Estimates, from a fitted model

For each compound: ML-estimated heat conductivity [W/(m K)]; ML-estimated volume per atom [Å³]; ML-estimated enthalpy of formation [eV/atom]
KCoS2, 4.11 22.2 -0.85
KBiSeO, 0.89 24.3 -1.13
Ag₂ZrTeSe₆, 0.51 24.7 -0.54
MnSi₀.₀₈B₁.₉₂, 30.5 8.05 -0.24
GePbS₂, 0.84 23.4 -0.47
lutetium oxide LuO, 26.0 13.05 -3.09
Ge₀.₈Al₀.₂, 24.0 20.5 -0.02
CaMg(GeO₃)₂, 5.4 11.73 -2.60